Machine-learning estimates, not calculations

| crystal | symmetry | case | functional | remark | result |
|---|---|---|---|---|---|
| wurtzite gallium nitride | No. 186 | Sc dopant on a Ga site paired with a Fe interstitial defect | ML-estimated hybrid DFT (HSE06) | shallow levels aren't counted | trap level E_t − E_v (3+/2+) 0.15 eV |
| diamond cubic silicon | No. 227 | Te substitutional paired with a Cu interstitial defect | ML-predicted hybrid DFT (HSE06) | shallow levels aren't counted | trap level E_t − E_v (+/0) 1.01 eV |
| beta-Ga2O3 | C2/m | Lu on Ga's site next to N on O's site | surrogate hybrid DFT (HSE06) | shallow levels aren't counted | trap level E_t − E_v (4+/2+) 0.76 eV |
| zinc-blende gallium arsenide | No. 216 | Cu dopant on a Ga site paired with an O interstitial defect | estimated hybrid DFT (HSE06) | - | binding energy of the complex for neutral defects (energy released on pairing) 0.25 eV |
| 2H-tungsten disulfide | - | Ni dopant on a W site paired with an O interstitial defect | ML-hybrid DFT (HSE06) | - | binding energy of the complex for p-type limit, E_F = E_v (energy released on pairing) 0.45 eV |
| 2H-WSe2 | P63/mmc | Cl on Se's site next to Mg on W's site | ML-estimated hybrid DFT (HSE06) | shallow levels aren't counted | trap level E_t − E_v (0/-) 0.32 eV |
| sphalerite zinc selenide | - | Cl interstitial defect paired with a Cr interstitial defect | ML-estimated hybrid DFT (HSE06) | - | binding energy of the complex for Cl_i^0 + Cr_i^+ -> (Cl_i-Cr_i)^+ (energy released on pairing) 0.99 eV |
| 4H-silicon carbide | - | Cd dopant on a Si site paired with a K interstitial defect | estimated hybrid DFT (HSE06) | - | binding energy of the complex for n-type limit, E_F = E_c (energy released on pairing) 1.31 eV |
| alpha-quartz SiO2 | P3221 | Ag on Si's site next to As on O's site | ML-estimated hybrid DFT (HSE06) | - | binding energy of the complex for Ag_Si^0 + As_O^+ -> (Ag_Si-As_O)^+ (energy released on pairing) 6.4 eV |
| monoclinic HfO2 | P21/c | interstitial Ni next to interstitial O | ML-estimated hybrid DFT (HSE06) | shallow levels aren't counted | trap level E_t − E_v (-/2-) 3.76 eV |
| CuAu-I ordered In0.5Ga0.5As | - | Be dopant on a Ga site paired with a P dopant on a Ga site, ordered arrangement of the alloy atoms | surrogate hybrid DFT (HSE06) | - | binding energy of the complex for Be_Ga^- + P_Ga^2+ -> (Be_Ga-P_Ga)^+ (energy released on pairing) 0.5 eV |
| ordered Hf0.5Zr0.5O2 | No. 7 | S dopant on an O site paired with a Sr dopant on a Hf site, ordered arrangement of the alloy atoms | surrogate hybrid DFT (HSE06) | - | binding energy of the complex for n-type limit, E_F = E_c (energy released on pairing) 0.19 eV |
| Al2O3 | R-3c | Pd migration by the interstitial mechanism, corundum, charge +4 | surrogate DFT (r2SCAN) | - | migration barrier 4.44 eV |
| rutile GeO2 | P42/mnm | Mg on Ge's site next to Sn on Ge's site | ML-estimated hybrid DFT (HSE06) | - | binding energy of the complex for p-type limit, E_F = E_v (energy released on pairing) 0.19 eV |
| magnesium oxide | No. 225 | Ca dopant on a Mg site paired with a K dopant on a Mg site | surrogate hybrid DFT (HSE06) | shallow levels aren't counted | trap level E_t − E_v (2+/+) 0.04 eV |
| gallium antimonide | No. 216 | Ta interstitial migration, zinc-blende, neutral | ML-predicted DFT (r2SCAN) | - | migration barrier 1.39 eV |
| h-BN | P63/mmc | Na on B's site next to interstitial Fe | ML-predicted hybrid DFT (HSE06) | - | binding energy of the complex for Na_B^2- + Fe_i^0 -> (Na_B-Fe_i)^2- (energy released on pairing) 1.68 eV |
| anatase titanium dioxide | No. 141 | Ge dopant on a Ti site paired with a Cu interstitial defect | ML-hybrid DFT (HSE06) | - | binding energy of the complex for Ge_Ti^0 + Cu_i^2+ -> (Ge_Ti-Cu_i)^2+ (energy released on pairing) 0.16 eV |
| diamond-cubic germanium | No. 227 | Bi substitutional paired with a Ni interstitial defect | estimated hybrid DFT (HSE06) | - | binding energy of the complex for neutral defects (energy released on pairing) -0.1 eV |
| carbon | No. 227 | diffusion of the Fe_C-V_C complex, diamond-cubic, neutral | ML-hybrid DFT (HSE06) | - | migration barrier 7.97 eV |
| wurtzite zinc oxide | No. 186 | Te dopant on an O site paired with an Y dopant on a Zn site | ML-hybrid DFT (HSE06) | shallow levels aren't counted | trap level E_t − E_v (2+/+) 0.16 eV |
| β-silicon nitride | - | Al dopant on a Si site paired with a Ga dopant on a Si site | estimated hybrid DFT (HSE06) | - | binding energy of the complex for neutral defects (energy released on pairing) 0.31 eV |
| zinc-blende Si0.5Ge0.5 | - | H interstitial defect paired with a K interstitial defect, ordered arrangement of the alloy atoms | ML-hybrid DFT (HSE06) | shallow levels aren't counted | trap level E_t − E_v (2+/0) 0.08 eV |
| baddeleyite (zirconia) | - | Fe dopant on a Zr site paired with a Mg dopant on a Zr site | ML-hybrid DFT (HSE06) | - | binding energy of the complex for Fermi level at the host's own trapped hole's level (energy released on pairing) 0.17 eV |
| zircon-type ZrSiO4 | - | Hf dopant on a Zr site paired with a K dopant on a Zr site | estimated hybrid DFT (HSE06) | shallow levels aren't counted | trap level E_t − E_v (+/0) 0.7 eV |
| tantalum | No. 229 | diffusion of the P_Ta-V_Ta complex, bcc | ML-predicted DFT (r2SCAN) | - | migration barrier 1.1 eV |
| rutile SnO2 | P42/mnm | Ge on Sn's site next to In on Sn's site | ML-estimated hybrid DFT (HSE06) | - | binding energy of the complex for neutral defects (energy released on pairing) 0.4 eV |
| A-lanthanum oxide | - | O vacancy paired with a Li interstitial defect | surrogate hybrid DFT (HSE06) | - | binding energy of the complex for V_O^2- + Li_i^0 -> (V_O-Li_i)^2- (energy released on pairing) 0.78 eV |
| zircon-type hafnium silicate | - | F dopant on an O site paired with a Ga dopant on a Hf site | ML-estimated hybrid DFT (HSE06) | shallow levels aren't counted | trap level E_t − E_v (+/0) 0.24 eV |
| wurtzite beryllium oxide | No. 186 | Ga dopant on a Be site paired with a H interstitial defect | surrogate hybrid DFT (HSE06) | shallow levels aren't counted | trap level E_t − E_v (2+/0) 4.09 eV |
| tantalum carbide | No. 225 | diffusion of the Sn_C-V_C complex, rock-salt | ML-DFT (r2SCAN) | - | migration barrier 4.77 eV |